Estimates, from a fitted model

For each compound: ML-estimated band gap [eV]; ML-estimated thermal conductivity κ [W/mK]; ML-estimated bulk modulus [GPa]
Rb₄Al₂CuAg₂Cl₁₄ is 2.9, 0.53, 18
Li₃BiO₄ is 2.9, 3.10, 79
In4Sb3Se10 is 1.3, 0.71, 30
PbNi₂O₂ is 1.4, 11.1, 76
Ca₃Si₀.₄Ge₀.₆O is 0.8, 1.39, 67
GdAgS₀.₀₂Se₁.₉₈ is 1.6, 0.77, 55
Li₃Nd₀.₁₅Sm₀.₈₅Sb₂ (P3̄m1, no. 164) is 0.51, 1.73, 44
CsBr1.88PbI1.12 is 2.2, 0.254, 14
HIO4 is 3.5, 2.75, 21
YW₂BrO₇ is 3.4, 2.13, 66
Ba2Ga0.2Al0.8Se4 is 2.4, 0.70, 35
TbAs₀.₅V₀.₅O₄ is 3.8, 6.0, 130
ScK₃F₆ is 9.5, 2.18, 36
Ba0.85Ca0.15GeO3 is 4.8, 1.87, 74
Rb₄PbCl₆ is 4.3, 0.473, 14
Cu2HgBiSe3.4Te0.6 is 0.62, 0.58, 48